Surrogate-model predictions

Crystal; Method; Remark; Work per unit area to separate the interface into two free surfaces [J m-2]
Ru7B3 (10-10) with a PdGa (100) overlayer; estimated r2SCAN+rVV10; -; 3.6
Fm-3m Ag(110) on P42/mnm GeO2(101); estimated r2SCAN+rVV10; this method failed a lab check: work of separation; 1
I-43d Y2C3(100) on P4/nmm ZrS(001); estimated r2SCAN+rVV10; -; 1.3
CdSnP2 (110) with a SrTl (110) overlayer; estimated r2SCAN+rVV10; this method failed a lab check: work of separation; 1.5